Estimates for ideal, clean interfaces

crystal  method  remark  work of separation [J/m2]
trigonal MgBe2N2(0001)/rhombohedral B(10-11) junction  ML-estimated r2SCAN+rVV10  -  2.37
NaCl-type PaAs(100)/cubic Ge(100) junction  ML-estimated r2SCAN+rVV10  this method failed a lab check: work of separation  1.82
FeB-type TiB(001)/cubic LaSn3(100) junction  ML-estimated r2SCAN+rVV10  -  2.75
WC-type ZrTe(11-20)/A15 Cr3Si(100) junction  ML-estimated r2SCAN+rVV10  -  2.62
orthorhombic Ti6Ge5(010)/hexagonal ZnO(10-10) junction  ML-estimated r2SCAN+rVV10  this method failed a lab check: work of separation  1.87
cubic BN(111)B/hexagonal BaAgP(0001) junction  ML-estimated r2SCAN+rVV10  -  1.38
Fm-3m NiSi2(111) on C2/c BiVO4(110)  ML-estimated r2SCAN+rVV10  this method failed a lab check: work of separation  1.41
Fm-3m MgO(100) on Cmc21 Rb2S3(010)  ML-estimated r2SCAN+rVV10  -  0.4
hexagonal Zr5Si3(10-10)/cubic ZrRh3(100) junction  ML-estimated r2SCAN+rVV10  -  5.4
cotunnite-type BaH2(100)/emplectite BiCuS2(001) junction  ML-estimated r2SCAN+rVV10  -  0.94
Pm-3m MgPd(111) on P63mc MgTe(10-10)  ML-estimated r2SCAN+rVV10  this method failed a lab check: work of separation  1.48
cubic NbN(100)/cubic YZn(100) junction  ML-estimated r2SCAN+rVV10  -  2.62
Pu2C3-type Y2C3(110)/trigonal Zr5Te6(10-11) junction  ML-estimated r2SCAN+rVV10  -  1.41
P-3m1 HfSe2(0001) on I4/mmm Sr2ZnN2(001)  ML-estimated r2SCAN+rVV10  -  0.61
hexagonal Cd(0001)/rhombohedral Th3N4(0001) junction  ML-estimated r2SCAN+rVV10  this method failed a lab check: work of separation  0.74
face-centered cubic Au(110)/hexagonal Zr(10-10) junction  ML-estimated r2SCAN+rVV10  -  3.84